# Surrogate-model predictions for known or invented materials

| formula | space group | case | functional | valence band maximum below the vacuum level [eV] |
|---|---|---|---|---|
| Tl2PdAs2Se6 | P-3, No. 147 | (0001) facet, from the bulk band edges | ML-r²SCAN+rVV10 | 4.77 |
| RhBS | P213, No. 198 | (2 1 0) facet, from the bulk band edges | ML-r2SCAN meta-GGA | 5.46 |
| barium radium zinc oxide (BaRaZn4O6) | Cmmm, No. 65 | (1 1 1) facet, from the bulk band edges | ML-r2SCAN meta-GGA | 4.13 |
| LiBr·2H2O | P21/c, No. 14 | (0 0 1) facet, from the bulk band edges | ML-r²SCAN+rVV10 | 7.00 |
| Sr2PO5 | Pnma, No. 62 | (1 0 0) facet, from the bulk band edges | ML-HSE06 hybrid DFT | 6.87 |
| SrCu(PO4)F | P212121, No. 19 | (1 0 0) facet, from the bulk band edges | ML-r2SCAN meta-GGA | 6.53 |
| AgTaO3 | R-3c | (11-26) surface, from the bulk band edges | ML-r2SCAN meta-GGA | 6.27 |
| Fe2As2S7 | C2/m | (110) surface, from the bulk band edges | ML-HSE06 hybrid DFT | 6.29 |
| calcium magnesium bromide (CaMg2Br6) | P-31m, No. 162 | (11-20) facet, from the bulk band edges | ML-r2SCAN meta-GGA | 7.68 |
| Sb2TiO5 | Pnma, No. 62 | (1 0 1) facet, from the bulk band edges | ML-HSE06 hybrid DFT | 6.03 |
| PbZnBP2O9 | P-1, No. 2 | (0 1 -1) facet, from the bulk band edges | ML-r²SCAN+U | 7.80 |
| potassium thallium mercury chloride (KTlHgCl4) | P-421c, No. 114 | (1 0 1) facet, from the bulk band edges | ML-HSE06 hybrid DFT | 6.91 |
| PoTeF8 | I41/amd, No. 141 | (1 0 1) facet, from the bulk band edges | ML-r2SCAN meta-GGA | 8.65 |
| RuAsS | P21/c, No. 14 | (1 0 0) facet, from the bulk band edges | ML-r2SCAN meta-GGA | 5.54 |
| lithium ruthenium fluoride (LiRuF6) | R-3, No. 148 | (11-20) facet, from the bulk band edges | ML-r2SCAN meta-GGA | 9.46 |
| Ba2Cu2ZnO2S2 | I4/mmm, No. 139 | (1 1 0) facet, from the bulk band edges | ML-HSE06 hybrid DFT | 4.04 |
| ordered GaAs0.5Sb0.5 | I-42d, No. 122 | (1 1 0) facet, from the bulk band edges | ML-HSE06 hybrid DFT | 4.93 |
| TiSi2O6 | C2/c | (110) surface, from the bulk band edges | ML-r2SCAN meta-GGA | 7.72 |
| lithium indium oxide (Li3InO3) | P212121, No. 19 | (1 0 0) facet, from the bulk band edges | ML-HSE06 hybrid DFT | 6.28 |
| tin tantalum oxide (SnTaO4) | I-42m, No. 121 | (1 0 2) facet, from the bulk band edges | ML-HSE06 hybrid DFT | 6.41 |
| BaZnTe2O7 | Ama2, No. 40 | (0 1 0) facet, from the bulk band edges | ML-HSE06 hybrid DFT | 6.00 |
| BiSeS | Cmc21, No. 36 | (1 0 0) facet, from the bulk band edges | ML-HSE06 hybrid DFT | 5.49 |
| Cs2CuHgCl6 | I4/mmm | (001) surface, from the bulk band edges | ML-HSE06 hybrid DFT | 6.56 |
| Mg4P6N12Te | C2, No. 5 | (1 0 1) facet, from the bulk band edges | ML-r2SCAN meta-GGA | 6.19 |